Machine-learning estimates, not calculations

When Rh(111) on a TiO2-terminated BaTiO<sub>3</sub>(001) substrate is calculated with ML-r2SCAN+rVV10 (remark: this method failed a lab check: a work of adhesion's change between two substrates), the work of separation is 1.78 J/m².
When Ru(0001) covered by Zr<sub>5</sub>Si<sub>3</sub>(0001) is calculated with ML-r2SCAN+rVV10, the work of separation is 4.52 J/m².
When Ti<sub>2</sub>InN(10-10) covered by WTe<sub>2</sub>(001) is calculated with ML-r2SCAN+rVV10, the work of separation is 0.7 J/m².
When SrHfO<sub>3</sub>(010) covered by AlAs(110) is calculated with ML-r2SCAN+rVV10, the work of separation is 1.4 J/m².
When RbLuSe<sub>2</sub>(10-14) covered by KCl(110) is calculated with ML-r2SCAN+rVV10, the work of separation is 0.32 J/m².
When SnS(100) covered by YGa<sub>2</sub>(10-11) is calculated with ML-r2SCAN+rVV10 (remark: this method failed a lab check: work of separation), the work of separation is 0.79 J/m².
We ran ML-r2SCAN+rVV10 on Ti<sub>3</sub>InN(111) covered by Pt<sub>2</sub>Si(100) and found that its work of separation is 3.7 J/m².
We ran ML-r2SCAN+rVV10 on YZn(111) covered by Ti<sub>3</sub>Al(0001) and found that its work of separation is 2.94 J/m².
We ran ML-r2SCAN+rVV10 on Im-3m Mo(110) on R-3m NiBr2(0001) (remark: this method failed a lab check: work of separation) and found that its work of separation is 0.45 J/m².
We ran ML-r2SCAN+rVV10 on LaRh<sub>2</sub>(100) covered by Sb(0001) and found that its work of separation is 2.23 J/m².
We ran ML-r2SCAN+rVV10 on CsAgO(110) covered by WP<sub>2</sub>(021) (remark: this method failed a lab check: work of separation) and found that its work of separation is 0.72 J/m².
We ran ML-r2SCAN+rVV10 on AgBr(100) covered by Cu(100) (remark: this method failed a lab check: work of separation) and found that its work of separation is 1.24 J/m².
When CsH(110) covered by CuInSe<sub>2</sub>(101) is calculated with ML-r2SCAN+rVV10, the work of separation is 0.79 J/m².
When NdOCl(001) covered by ZnSb(100) is calculated with ML-r2SCAN+rVV10, the work of separation is 0.28 J/m².
We ran ML-r2SCAN+rVV10 on Fm-3m PtSn2(110) on Fm-3m Na2Se(110) (remark: this method failed a lab check: work of separation) and found that its work of separation is 0.81 J/m².
When TiRu(110) covered by Gd<sub>2</sub>BiO<sub>2</sub>(101) is calculated with ML-r2SCAN+rVV10, the work of separation is 2.36 J/m².